GaN with an a-Y$_{0.8}$Zr$_{0.2}$O$_{1.6}$ overlayer; ML-r²SCAN with hybrid band edges (remark: a learned potential made the glass; this method failed a lab check); conduction band offset (Y$_{0.8}$Zr$_{0.2}$O$_{1.6}$ relative to GaN): 1.46 eV
LiU$_{3}$NbH$_{6}$O$_{14}$ (space group I$\bar{4}$2m); ML-r2SCAN (remark: without LO-TO splitting); highest optical phonon frequency at Γ: 3549 cm-1
Mn$_{2}$Ag$_{2}$Sn$_{8}$Ir (space group Pm); ML-PBEsol; predicted band gap: 0.00 eV
Hf7W7N18 (space group Fm-3m), (100) surface; ML-RPBE; DFT-RPBE adsorption energy E$_{ads}$ of O: -0.75 eV
HgCd$_{2}$Se$_{3}$ (space group Cc), indium at the cadmium position (In$_{Cd}$), growth conditions giving the lowest defect formation energy; ML-r²SCAN+rVV10 with HSE06 band edges (remark: further charges may be stable); formation energy for E$_{F}$ in the middle of the band gap: -0.39 eV
LaPb$_{3}$ deposited on diamond(110); ML-r²SCAN with HSE06 band edges (remark: this method failed a lab check); Schottky barrier to the conduction band: 4.07 eV
K$_{2}$HfO$_{3}$ (space group P2$_{1}$); ML-r2SCAN; ε$_{s}$: 8.6
MgBeAlN (space group P$\bar{3}$m1); ML-r2SCAN; predicted band gap: 0.00 eV
NaBiO$_{3}$(0001)/Bi$_{3}$Se$_{4}$(0001) junction; ML-r²SCAN+rVV10 (remark: this method failed a lab check); ideal work of separation: 0.30 J m-2
CdSiO3 (space group R-3), (01-12) surface, from the bulk band edges; ML-HSE06; IP: 7.54 eV
Hf$_{2}$Cu deposited on GaN(0001); ML-r2SCAN; interface energy: -1.13 J m-2
MgPdBi$_{2}$ (space group Cmce); ML-r2SCAN; electrical resistivity at 300 K: 43.5 μΩ cm
ThMgCu$_{4}$ (110) surface (space group F$\bar{4}$3m); ML-r2SCAN; surface energy γ: 1.51 J m-2
HfMnN$_{2}$ (space group P6$_{3}$/mmc); ML-r2SCAN; bulk modulus B: 198 GPa
Y4RuGa (space group Pbcn), (001) surface; ML-r2SCAN; electron work function: 2.96 eV
ruthenium monosilicide (RuSi) (space group P2$_{1}$3), interstitial hydrogen (H$_{i}$); an ML model of the study of a defect (r²SCAN, against HSE06's band edges) (remark: further charges may be stable); defect formation energy at mid-gap under the most favorable growth conditions: 1.54 eV
HfAl$_{3}$Fe$_{5}$Si$_{3}$ (space group P$\bar{1}$); ML-r2SCAN; direction-averaged coefficient of linear thermal expansion (CLTE) at room temperature: 9.2 ppm/K
ScAl$_{3}$(111)/monoclinic HfO$_{2}$(111); ML-r²SCAN+rVV10 with HSE06 band edges (remark: this method failed a lab check); Schottky barrier to the conduction band: 1.34 eV
a-Te$_{0.84}$Ca$_{0.16}$O$_{1.84}$; ML-r2SCAN (remark: a learned potential made the glass); zero-frequency dielectric constant: 20.2
β-Al$_{0.5}$In$_{0.25}$Ga$_{1.25}$O$_{3}$/β-Al$_{1.5}$In$_{0.25}$Ga$_{0.25}$O$_{3}$ heterojunction grown on β-Ga$_{2}$O$_{3}$(010); an ML model of a dielectric-dependent hybrid with spin–orbit coupling (remark: this method failed a lab check); conduction band offset (β-Al$_{1.5}$In$_{0.25}$Ga$_{0.25}$O$_{3}$ relative to β-Al$_{0.5}$In$_{0.25}$Ga$_{1.25}$O$_{3}$): 0.74 eV
Ti$_{6}$VZn$_{2}$InSn$_{4}$ (space group Pca2$_{1}$); ML-r2SCAN; formation energy from the elements: -0.29 eV per atom
Na$_{3}$VS$_{3}$O (115) surface (space group P$\bar{4}$m2), from the bulk band edges; ML-r2SCAN; IP: 5.48 eV
Sr$_{3}$SnOSe$_{4}$ (space group Pa$\bar{3}$), oxygen vacancy (V$_{O}$) diffusion, ion charge: -2, path: the easiest; ML-r²SCAN on a learned potential's paths; diffusion barrier: 1.04 eV
AuBe$_{3}$BSe$_{5}$ (space group C222$_{1}$), temperature: 300; ML-r2SCAN; direction-averaged phonon thermal conductivity of the isotopically pure crystal at room temperature from the Boltzmann transport equation with r2SCAN: 3.01 W m⁻¹ K⁻¹